Estimated by a model fitted to DFT

Task: estimate the ML-predicted r2SCAN+rVV10 result for the fcc Cu(100)/orthorhombic YGe₃(010) interface.
Answer: work of separation W_sep 2.7 J m-2

Task: estimate the ML-predicted r2SCAN+rVV10 result for the hexagonal TiSe(101̄0)/D022 NbGa₃(001) interface.
Answer: work of separation W_sep 1.5 J m-2

Q: What does ML-predicted r2SCAN+rVV10 give for the rhombohedral RbTmO₂(101̄4)/cubic Bi₂Sn₂O₇(110) interface?
A: The work of separation W_sep is 1 J m-2.

Q: What does ML-predicted r2SCAN+rVV10 give for P4/mmm FePd(101) on Fm-3m Co2FeGa(100)?
A: The work of separation W_sep is 3.7 J m-2.

Q: What does ML-predicted r2SCAN+rVV10 give for the hexagonal BN(0001)/orthorhombic BaBr₂(001) interface?
A: The work of separation W_sep is 0.3 J m-2.

Q: What does ML-predicted r2SCAN+rVV10 give for Im-3m Ta(100) on P63/mmc Ti(0001)?
A: The work of separation W_sep is 4.3 J m-2.

Task: estimate the ML-predicted r2SCAN+rVV10 result for the trigonal Li₂ZrF₆(101̄0)/P-AuBr(001) interface.
Answer: work of separation W_sep 0.2 J m-2

Q: What does ML-predicted r2SCAN+rVV10 give for Pm-3n Nb3Sn(111) on P-3m1 MgBr2(0001) (remark: this method failed a lab check: work of separation)?
A: The work of separation W_sep is 0.4 J m-2.

Task: estimate the ML-predicted r2SCAN+rVV10 result for the interface between Sb(0001) and Ga-terminated Ti₂GaC(0001) (remark: this method has passed no lab check, and failed one on pairs that react).
Answer: work of separation W_sep 0.8 J m-2

Q: What does ML-predicted r2SCAN+rVV10 give for Fm-3m PbSe(100) on Pm-3m RbCaF3(110)?
A: The work of separation W_sep is 0.5 J m-2.

Q: What does ML-predicted r2SCAN+rVV10 give for Pb(001) on Mo-ended MoB2(0001) (rhombohedral MoB2 structure) (remark: this method has passed no lab check, and failed one on pairs that react)?
A: The work of separation W_sep is 2.4 J m-2.

Q: What does ML-predicted r2SCAN+rVV10 give for the rock-salt InTe(100)/tetragonal Fe₂B(101) interface?
A: The work of separation W_sep is 1.6 J m-2.

Task: estimate the ML-predicted r2SCAN+rVV10 result for the tetragonal MgF₂(100)/hexagonal LiO(112̄0) interface.
Answer: work of separation W_sep 1.2 J m-2

Q: What does ML-predicted r2SCAN+rVV10 give for the cubic TiRu(111)/orthorhombic PtGe₂(010) interface?
A: The work of separation W_sep is 3.5 J m-2.

Q: What does ML-predicted r2SCAN+rVV10 give for the hcp Os(101̄1)/hexagonal Hf₅Al₃N(101̄0) interface?
A: The work of separation W_sep is 5.3 J m-2.

Task: estimate the ML-predicted r2SCAN+rVV10 result for the cubic RuAl(110)/ε-GaSe(0001) interface (remark: this method failed a lab check: work of separation).
Answer: work of separation W_sep 0.8 J m-2